compound	method	remark	E_c − E_F at the interface [eV]
1L MoSi₂N₄/Ga(010) interface	ML-r2SCAN+rVV10 with HSE06 band edges	this method failed a lab check	0.79
monolayer SnO on Hf(10-10)	ML-r2SCAN+rVV10 with HSE06 band edges	this method failed a lab check	1.90
1L BiOI/Pt(100) interface	ML-r2SCAN+rVV10 with HSE06 band edges	this method failed a lab check	-0.25
monolayer PtTe2 on Mo(110)	ML-r2SCAN+rVV10 with HSE06 band edges	this method failed a lab check	1.01
1L HfSe₂/Ti(101̄1) interface	ML-r2SCAN+rVV10 with HSE06 band edges	this method failed a lab check	0.30
1L MoTe₂/Ta₂Se interface	ML-r2SCAN+rVV10 with HSE06 band edges	this method failed a lab check	0.30
1L MoSSe (S side down)/NbN(100) interface	ML-r2SCAN+rVV10 with HSE06 band edges	this method failed a lab check	0.31
1L α-In₂Se₃ (tetrahedral In down)/TiS₂ interface	ML-r2SCAN+rVV10 with HSE06 band edges	this method failed a lab check	1.35